Estimated by a model fitted to DFT

According to ML-predicted DFT-HSE06, Br on O's site next to C on Hf's site in monoclinic HfO2 in P21/c (remark: shallow levels aren't counted) has a (-3/-5) defect level above the top of the valence band of 5.35 eV.